Pm-3m ZrRu(100) on I-42d CuPN2(101) was studied in ML-r²SCAN+rVV10 with HSE06 band edges (remark: this method failed a lab check), where its electron injection barrier equals 1.80 eV.